# A fitted model's guesses for real and hypothetical materials

[ML-r²SCAN+rVV10] trigonal PdSb3(02-21) slab in #164: work function φ = 4.56 eV
[ML-r2SCAN meta-GGA] Ti2DyCu6Ge6 in Fmmm, (031) surface: work function φ = 4.41 eV
[ML-r2SCAN meta-GGA] trigonal NaLaCu8Sb2P3(10-10) slab in #165: work function φ = 4.10 eV
[ML-DFT (PBEsol)] CrAs2C3 in Immm, (010) surface: work function φ = 4.67 eV
[ML-r²SCAN+rVV10] monoclinic Li2CdZnBi2(401) slab in #12: work function φ = 3.91 eV
[ML-r2SCAN meta-GGA] trigonal V2CdC(0001) slab in #164: work function φ = 4.38 eV
[ML-r²SCAN+rVV10] monoclinic Fe2P3S(100) slab in #6: work function φ = 5.21 eV
[ML-rev-vdW-DF2] Ac4P3 in R-3m, (0001) surface: work function φ = 3.46 eV